Estimated by a model fitted to DFT

We ran ML-r2SCAN+rVV10 on a film of monoclinic BaBiO3(10-1) on tetragonal CuInTe2(110) and found that its work of separation is 1.1 J/m².

We ran ML-r2SCAN+rVV10 on a film of rhombohedral GaF3(01-12) on rhombohedral NaLuS2(10-14) and found that its work of separation is 0.6 J/m².

We ran ML-r2SCAN+rVV10 on a film of cubic NbC(100) on tetragonal CaO2(001) (remark: this method failed a lab check: work of separation) and found that its work of separation is 1.6 J/m².

When a film of cubic TiIr3(111) on cubic LaRu2(111) is calculated with ML-r2SCAN+rVV10, the work of separation is 3.8 J/m².

When a film of trigonal Ta2C(01-11) on cubic Co2MnSi(110) is calculated with ML-r2SCAN+rVV10, the work of separation is 3.8 J/m².

We ran ML-r2SCAN+rVV10 on I-4 Zr3Te(101) on Fm-3m Pd(110) and found that its work of separation is 4.4 J/m².

When a film of tetragonal Pt2Si(101) on cubic ScAl3(100) is calculated with ML-r2SCAN+rVV10, the work of separation is 3.4 J/m².

When Fd-3m LaMg2(111) on R-3m Ti8C5(0001) is calculated with ML-r2SCAN+rVV10, the work of separation is 3.3 J/m².

When a film of hexagonal Sc5Si3(10-10) on cubic Co2MnGa(100) is calculated with ML-r2SCAN+rVV10, the work of separation is 3.9 J/m².

When P-3m1 Tm2O2S(0001) on F-43m CdTe(110) is calculated with ML-r2SCAN+rVV10, the work of separation is 0.3 J/m².

We ran ML-r2SCAN+rVV10 on P4/mmm FePd(001) on P42/nmc Nb4O5(100) and found that its work of separation is 3.9 J/m².

When a film of cubic LaMg2(100) on hexagonal Ta3AlC2(0001) is calculated with ML-r2SCAN+rVV10, the work of separation is 2.8 J/m².

We ran ML-r2SCAN+rVV10 on P4/mmm CuAu(110) on Fm-3m Rh(110) and found that its work of separation is 3.7 J/m².

We ran ML-r2SCAN+rVV10 on a film of tetragonal NbTe4(110) on hexagonal MgB2(10-10) and found that its work of separation is 1.2 J/m².

When a film of tetragonal MnAl(001) on hexagonal BeO(0001)B is calculated with ML-r2SCAN+rVV10 (remark: this method failed a lab check: work of separation), the work of separation is 1.8 J/m².

We ran ML-r2SCAN+rVV10 on a film of orthorhombic Pd2B(110) on cubic KMgH3(110) (remark: this method failed a lab check: work of separation) and found that its work of separation is 1.4 J/m².

When Pm-3m Sr3SnO(100) on Fm-3m Ag(110) is calculated with ML-r2SCAN+rVV10, the work of separation is 1.6 J/m².

When a film of cubic SrHg(111) on cubic HfMo2(111) is calculated with ML-r2SCAN+rVV10, the work of separation is 3 J/m².

We ran ML-r2SCAN+rVV10 on a film of cubic Pd(100) on rhombohedral Ba3W2O9(01-12) (remark: this method failed a lab check: work of separation) and found that its work of separation is 0.8 J/m².

When a film of cubic TmAu(110) on cubic Ge(111) is calculated with ML-r2SCAN+rVV10 (remark: this method failed a lab check: work of separation), the work of separation is 2.3 J/m².

When a film of hexagonal NbAu2(11-20) on tetragonal ZnSiAs2(110) is calculated with ML-r2SCAN+rVV10 (remark: this method failed a lab check: work of separation), the work of separation is 2 J/m².

When a film of tetragonal CuAlTe2(001) on rhombohedral MoS2(0001) is calculated with ML-r2SCAN+rVV10, the work of separation is 0.2 J/m².

When P-1 CaGe2O5(010) on P42/mnm GeO2(110) is calculated with ML-r2SCAN+rVV10, the work of separation is 1.1 J/m².

When a film of tetragonal TiSb2(101) on cubic ZrN(100) is calculated with ML-r2SCAN+rVV10, the work of separation is 1.6 J/m².

When a film of tetragonal NbIr(110) on cubic V3Sb(100) is calculated with ML-r2SCAN+rVV10, the work of separation is 4.4 J/m².

When Pm-3m SrMg(100) on Pca21 PtGeSe(010) is calculated with ML-r2SCAN+rVV10 (remark: this method failed a lab check: work of separation), the work of separation is 2 J/m².

We ran ML-r2SCAN+rVV10 on Pnma CaTiO3(100) on Pm-3m CsAu(110) and found that its work of separation is 0.6 J/m².

When the RuAl(110)–MoO2(010) interface is calculated with ML-r2SCAN+rVV10 (remark: this method has passed no lab check, and failed one on pairs that react), the work of separation is 2.6 J/m².

When the Pd(111)–LaB6(111) interface is calculated with ML-r2SCAN+rVV10 (remark: this method has passed no lab check, and failed one on pairs that react), the work of separation is 3 J/m².

When a film of rhombohedral AlF3(11-20) on orthorhombic GeAsSe(001) is calculated with ML-r2SCAN+rVV10, the work of separation is 0.2 J/m².

We ran ML-r2SCAN+rVV10 on a film of orthorhombic BiTi8O7(010) on cubic Ag(111) and found that its work of separation is 1.3 J/m².

We ran ML-r2SCAN+rVV10 on a film of orthorhombic PtGe(001) on tetragonal SmSF(001) (remark: this method failed a lab check: work of separation) and found that its work of separation is 0.9 J/m².